crystal; symmetry; functional; longitudinal wave speed cL [km s⁻¹]
AsFGa2O5; P2_1/c, #14; ML-r2SCAN; 6.58
C2GeSbZr4; P-6m2, #187; ML-r2SCAN; 5.89
Ca2Cu2Mg; Immm, #71; ML-r2SCAN; 4.55
Sc2Mn3Si4; P21/c; ML-r2SCAN; 6.95
Nb2Rh3Ti3V4; P4/mmm, #123; ML-r2SCAN; 6.05
C8KN6Na; C2/m, #12; ML-r2SCAN; 3.92
Co5Ir4Mn6Ti15; P4/mmm, #123; ML-r2SCAN; 6.04
SrTi2As2O; P4/mmm; ML-r2SCAN; 5.17